Learned estimates of DFT results for known or invented materials

Compound  Method  Remark  Separation work [J m-2]
Pd4Se(100) (P-421c)/ZrO2(001) (P42/nmc) junction, coincidence cell 2  ML-r2SCAN+rVV10  this method failed a lab check  1.25
Cc Cu2SiSe3(010) on F-43m ZnSe(110)  ML-r2SCAN+rVV10  this method failed a lab check  0.99
SrRuO3(100) (Pnma)/Ba4Sb2O(001) (I4/mmm) junction  ML-r2SCAN+rVV10  this method failed a lab check  1.40
IrO2(110) (P42/mnm)/CsICl2(10-11) (R-3m) junction  ML-r2SCAN+rVV10  this method failed a lab check  1.21
Fe(100) (Im-3m)/NdOCl(001) (P4/nmm) junction  ML-r2SCAN+rVV10  this method failed a lab check  0.53
V3Sb(100) (Pm-3n)/CuAl(11-2) (C2/m) junction  ML-r2SCAN+rVV10  this method failed a lab check  3.42
IrO2(100) (P42/mnm)/HfO2(111) (Fm-3m) junction  ML-r2SCAN+rVV10  this method failed a lab check  2.39
KMgF3(110) (Pm-3m)/CdZnTe2(100) (P-4m2) [zincblende (110)] junction, coincidence cell 2  ML-r2SCAN+rVV10  this method failed a lab check  0.40